Neural-network predictions for real and hypothetical materials.

[ML-HSE06] SrYAgO3 [Cmcm, No. 63]: birefringence magnitude = 0.070
[ML-r²SCAN] Ca2Ni3Cu4 [Fmmm, No. 69]: Fermi-level density of states = 0.476 per eV per atom
[ML-r2SCAN+rVV10] HgTm4P4S [R3m], at 300 K: κ_lat = 4.2 W/mK
[ML-r2SCAN shifted to the HSE06 gap] Hf7Nb(P2O7)8 [P1]: optical anisotropy Δn (589 nm) = 0.0223
[ML-r2SCAN+rVV10] MnZn2In8SnSe16 [Pc, No. 7], T = 300 K: specific-heat-weighted anharmonic phonon linewidth in percent of frequency = 2.92
[ML-r²SCAN] CaMg(TeO3)2 [P21/c, No. 14]: mass density = 4.84 g cm⁻³
[ML-r2SCAN+rVV10] AuCaY2Se4 [P2/m, No. 10]: maximum plasma energy ħω_p = 3.26 eV
[ML-r2SCAN + spin-orbit coupling] FrRbCd2Rh2F12 [P63/mmc]: spin-orbit-induced spin splitting in the conduction band = 0.0 meV
[ML-r2SCAN+rVV10] MgB2S4 [P42/m, No. 84]: TD = 420 K
[ML-r²SCAN] Y7ScSi8O28 [P1, No. 1]: mean atomic volume = 12.4 Å³/atom
[ML-r²SCAN] Ra2Ce(BO3)2 [C2/m, No. 12]: reflectance at 550 nm = 7.3 %
[ML-r²SCAN] Y2V2Ge3 [C2/m, No. 12]: mean atomic volume = 19.2 Å³/atom